In place of calculations or measurements, all entries below give a machine-learned model's estimate of what the named method would yield. Some random noise has been added.

The ML-estimated r2SCAN data give the relaxed separation work for silver (111) on Ca-terminated orthorhombic perovskite-type calcium titanate (010) with 7.7 sulfur atoms per square nanometre trapped beneath the film (remark: not checked against measurements) as 0.8 J m⁻².
Within ML-estimated HSE06, the cumulative binding energy for a complex of one vacancy and two Sn and two Zn on adjoining lattice sites in α-Ge (remark: all defects neutral) comes to 3.41 eV.
The ML-estimated r2SCAN result for the bulk-to-interface transfer energy (dopant energy at the best interface site minus that in the semiconductor) of substitutional zinc on the Si site at the interface that silicon (111) forms with Mo3Ge (A15) (remark: an idealized interface) is -1.8 eV.
For a system consisting of the Au-Re pair (AuGe–ReGe) in Ge, the ML-estimated HSE06 association energy (neutral defects, positive = bound) is -0.4 eV.
[ML-estimated HSE06] The overall binding energy for a vacancy decorated with three B and one Se on adjacent substitutional sites in diamond cubic Si (Fd-3m) (remark: all defects neutral) is about 5.13 eV.
The predicted segregation energy per atom (most stable interface position minus a position inside the semiconductor) for substitutional tellurium at the interface of silicon (110) with an overlayer of Ti2Cu3 (remark: an idealized interface), using ML-estimated r2SCAN, is about -1.4 eV.
Note on the vacancy–barium complex (V_N–Ba_Ga) in alpha-gallium nitride: E_bind for neutral pair from neutral constituents (isolated defects minus complex) with ML-estimated HSE06 is 3.9 eV.
ML-estimated r2SCAN interfacial segregation energy for an extra zinc atom between lattice sites in the interfacial region of pentatungsten trisilicide (W5Si3 type)/silicon (111) (remark: an idealized interface): -2.31 eV.
In ML-estimated r2SCAN, the bulk-to-interface transfer energy (dopant energy at the best interface site minus that in the semiconductor) associated with hafnium at an interstitial site at the boundary between silicon (110) and a film of Sr5Ge3 (remark: an idealized interface) is -1.58 eV.
Within the ML-estimated r2SCAN approximation, the segregation energy per dopant atom for an interstitial cobalt atom at an interface site in the niobium digermanide/SiGe (110) stack (remark: an idealized interface) takes the value about -2.5 eV.
